These calculated values have been blurred a little, so none is exact.

With the approximate DFT (r2SCAN) functional, the segregation energy (from the interior of In0.5Ga0.5As) for N in place of As at the interface of In0.5Al0.5As on In0.5Ga0.5As(001) (1.44×10¹⁴ per cm²) works out to -0.71 eV.
Approximate DFT (r2SCAN) segregation energy (from the interior of In0.25Ga0.75As) for the In$_{0.25}$Ga$_{0.75}$As/GaAs(001) heterojunction with an interfacial Bi_As defect (areal density 0.78 × 10¹⁴ cm⁻²): about -0.08 eV.
Approximate DFT (r2SCAN) segregation energy (from the interior of In0.25Ga0.75N) for In$_{0.25}$Ga$_{0.75}$N on GaN(0001) with H incorporated interstitially at the interface (areal density 2.85 × 10¹⁴ cm⁻²): -0.01 eV.
Evaluating the segregation energy (from the interior of Al0.25Ga0.75As) for the Ge-for-Al or Ge-for-Ga substitution at the heterointerface of Al$_{0.25}$Ga$_{0.75}$As on (001)-oriented GaAs (areal density 1.56 × 10¹⁴ cm⁻²) with approximate hybrid DFT (HSE06) gives -0.04 eV.
Question: For Na as an interstitial at the interface of GaAs on Ge(001) (0.78×10¹⁴ per cm²), what is the segregation energy (from the interior of Ge) in approximate DFT (r2SCAN)? Answer: 0.0 eV.
In this work, the segregation energy (from the interior of Si0.5Ge0.5) for Al in place of Ge or Si at the interface of Si0.5Ge0.5 on Si(001) (1.69×10¹⁴ per cm²) (remark: the alloy is an ordered stand-in) at the approximate hybrid DFT (HSE06) level is about 0.0 eV.
